A fitted model's guesses for known or invented materials (not calculations).

With ML-r²SCAN+rVV10, we obtain for (Al2O3)0.633(Sc2O3)0.202(HfO2)0.165 glass (remark: a learned potential made the glass) a formation energy E_f of -3.40 eV atom⁻¹.
With ML-r²SCAN+rVV10, we obtain for Si55N45 glass (at.%, 3.016 g/cm3) (remark: a learned potential made the glass) a formation energy E_f of -0.71 eV atom⁻¹.